Machine-learning estimates for possibly hypothetical materials

[ML-r2SCAN+rVV10 with HSE06 band edges] Pmmn Cu3Sn(001) on P-4m2 InGaSb2(001) [zincblende (100)] (remark: this method failed a lab check): Schottky barrier Φn = 0.15 eV
[ML-r2SCAN+rVV10 with HSE06 band edges] scandium trialuminide (111) contact on scandium oxysulfide (0001) (remark: this method failed a lab check): Schottky barrier Φn = 0.68 eV
[ML-r2SCAN+rVV10 with HSE06 band edges] Fm-3m Cu(110) on Fm-3m CdF2(110) (remark: this method failed a lab check): Schottky barrier Φn = 0.55 eV
[ML-r2SCAN+rVV10 with HSE06 band edges] tantalum (110) contact on cubic gallium nitride (111)A (remark: this method failed a lab check): Schottky barrier Φn = 0.91 eV
[ML-r2SCAN+rVV10 with HSE06 band edges] Ti₂AlN (0001) contact on yttrium phosphate (110) (remark: this method failed a lab check): Schottky barrier Φn = 2.35 eV
[ML-r2SCAN+rVV10 with HSE06 band edges] nickel monoaluminide (110) contact on lead selenide (110) (remark: this method failed a lab check): Schottky barrier Φn = -0.29 eV
[ML-r2SCAN+rVV10 with HSE06 band edges] Pm-3m TbZn(110) on C2/c Ta2O5(100) (remark: this method failed a lab check; 4f levels left out): Schottky barrier Φn = 0.35 eV
[ML-r2SCAN+rVV10 with HSE06 band edges] Co₂FeAl (111) contact on SrMg₂N₂ (0001) (remark: this method failed a lab check): Schottky barrier Φn = 1.29 eV
[ML-r2SCAN+rVV10 with HSE06 band edges] P4/mmm TiAl(001) on P4/nmm NaMgAs(001) (remark: this method failed a lab check): Schottky barrier Φn = -0.06 eV
[ML-r2SCAN+rVV10 with HSE06 band edges] titanium disilicide (001) (Cmcm) contact on dysprosium chloride (001) (remark: this method failed a lab check; 4f levels left out): Schottky barrier Φn = 0.59 eV
[ML-r2SCAN+rVV10 with HSE06 band edges] aluminum (100) contact on lanthanum disilicate (011) (remark: this method failed a lab check): Schottky barrier Φn = 3.49 eV
[ML-r2SCAN+rVV10 with HSE06 band edges] gold (111) contact on FeGaO₂ (01-12) (R-3m) (remark: this method failed a lab check): Schottky barrier Φn = 0.84 eV